Compound; Symmetry; Method; Result
NaCaAlAs2; Cmc21; ML-r²SCAN+rVV10 shifted to the HSE06 gap; estimated absorption onset energy minus bandgap 0.428 eV
Cu2Cd3P10; R3m; ML-r²SCAN+rVV10; vibrational Helmholtz free energy at 1000 K -330 meV per atom